# Estimates from a network trained on simulations for known or invented materials (not first-principles results)

CsAl<sub>6</sub>In<sub>3</sub>Mo<sub>2</sub>O<sub>17</sub> (space group #62) | ML-r2SCAN (remark: without LO-TO splitting) | highest-frequency Γ mode without LO–TO splitting 896 1/cm
Fe<sub>3</sub>CoB<sub>3</sub> (space group #141) | ML-r2SCAN (remark: without LO-TO splitting) | highest-frequency Γ mode without LO–TO splitting 723 1/cm
BiGaF<sub>6</sub> (space group #148) | ML-r2SCAN (remark: without LO-TO splitting) | highest-frequency Γ mode without LO–TO splitting 572 1/cm
Y(CN<sub>2</sub>)F (space group #11) | ML-r2SCAN (remark: without LO-TO splitting) | highest-frequency Γ mode without LO–TO splitting 2129 1/cm
LiLaCu<sub>2</sub>O<sub>4</sub> (space group #139) | ML-r2SCAN+U (remark: without LO-TO splitting) | highest-frequency Γ mode without LO–TO splitting 597 1/cm
EuTlSiO5 (space group Pnma) | ML-r2SCAN (remark: without LO-TO splitting) | highest-frequency Γ mode without LO–TO splitting 958 1/cm
Au<sub>4</sub>FeAl<sub>3</sub>O<sub>12</sub> (space group #2) | ML-r2SCAN+U (remark: without LO-TO splitting) | highest-frequency Γ mode without LO–TO splitting 747 1/cm
LiAgSn<sub>2</sub>I<sub>3</sub>Br<sub>3</sub> (space group #5) | ML-r2SCAN+rVV10 (remark: without LO-TO splitting) | highest-frequency Γ mode without LO–TO splitting 250 1/cm
PtAu2PbTe4 (space group I222) | ML-r2SCAN+rVV10 (remark: without LO-TO splitting) | highest-frequency Γ mode without LO–TO splitting 183 1/cm
Li<sub>3</sub>Sc<sub>2</sub>V<sub>2</sub>InO<sub>11</sub> (space group #122) | ML-r2SCAN (remark: without LO-TO splitting) | highest-frequency Γ mode without LO–TO splitting 894 1/cm
KY2CuO4 (space group P-3m1) | ML-r2SCAN (remark: without LO-TO splitting) | highest-frequency Γ mode without LO–TO splitting 681 1/cm
Mg2TeS (space group P3m1) | ML-r2SCAN+rVV10 (remark: without LO-TO splitting) | highest-frequency Γ mode without LO–TO splitting 341 1/cm
Cu<sub>2</sub>NiSnSe<sub>4</sub> (CNTSe) (space group #5) | ML-r2SCAN (remark: without LO-TO splitting) | highest-frequency Γ mode without LO–TO splitting 238 1/cm
BiAuSe (space group P3m1) | ML-r2SCAN+rVV10 (remark: without LO-TO splitting) | highest-frequency Γ mode without LO–TO splitting 145 1/cm
RuGeP<sub>3</sub>O<sub>11</sub> (space group #36) | ML-r2SCAN (remark: without LO-TO splitting) | highest-frequency Γ mode without LO–TO splitting 1275 1/cm
Li<sub>7</sub>Cu<sub>7</sub>I<sub>16</sub> (space group #51) | ML-r2SCAN (remark: without LO-TO splitting) | highest-frequency Γ mode without LO–TO splitting 305 1/cm
Sc<sub>2</sub>CuAl<sub>4</sub>O<sub>10</sub> (space group #14) | ML-r2SCAN (remark: without LO-TO splitting) | highest-frequency Γ mode without LO–TO splitting 843 1/cm
Ga2(SeO4)3 (space group R-3) | ML-r2SCAN (remark: without LO-TO splitting) | highest-frequency Γ mode without LO–TO splitting 1007 1/cm
Cs4Ga6Ag2Te3S9 (space group Cm) | ML-r2SCAN (remark: without LO-TO splitting) | highest-frequency Γ mode without LO–TO splitting 378 1/cm
KIn<sub>5</sub>S<sub>8</sub> (space group #12) | ML-r2SCAN (remark: without LO-TO splitting) | highest-frequency Γ mode without LO–TO splitting 350 1/cm
MgSe (magnesium selenide) (space group #186) | ML-r2SCAN (remark: without LO-TO splitting) | highest-frequency Γ mode without LO–TO splitting 299 1/cm
Mn<sub>3</sub>NiBi<sub>4</sub>Ru<sub>4</sub>O<sub>24</sub> (space group #1) | ML-r2SCAN+U (remark: without LO-TO splitting) | highest-frequency Γ mode without LO–TO splitting 741 1/cm
As<sub>2</sub>Te<sub>2</sub>S (space group #14) | ML-r2SCAN (remark: without LO-TO splitting) | highest-frequency Γ mode without LO–TO splitting 321 1/cm
NiMn<sub>2</sub>(PO<sub>4</sub>)<sub>2</sub> (space group #14) | ML-r2SCAN+U (remark: without LO-TO splitting) | highest-frequency Γ mode without LO–TO splitting 1147 1/cm